Estimates, from a fitted model

For each compound: ML-estimated band-gap energy [electron volts]; ML-estimated θ_D [kelvins]; ML-estimated enthalpy of formation [eV atom⁻¹]
CaSc₂Se₀.₀₆S₃.₉₄: 2.45 390 -2.24
Ag3 P1 Se4: 1.60 159 -0.17
K₂Sb₀.₄Bi₇.₆Se₁₃: 0.56 160 -0.46
CoC₂S₁.₇O₀.₃N₂: 3.12 254 0.07
Rh2 Se3: 0.53 302 -0.46
P1 Ru1 Se1: 1.10 495 -0.59
NaGdSe2: 3.02 235 -1.90
Cd0.07In0.8Sb0.93Te0.2: 0.40 183 -0.18
Cr2 La1 O8 Rb1: 2.52 284 -2.35
Cu₁.₄Ag₀.₆Mo₃Se₄: 0.65 225 -0.44
Hg1 K6 S9 Te6 Zn2: 1.85 183 -0.73
Ga₀.₇₅Al₀.₂₅RbS₂: 3.61 213 -1.34
BaCoOS₀.₇₅Se₀.₂₅: 1.19 265 -1.83
Ag2GeO3 [Cmc21]: 1.94 235 -1.01
As1 O1: 3.34 219 -1.04
Ba₀.₄TiZn₀.₆Te₃: 0.11 181 -0.92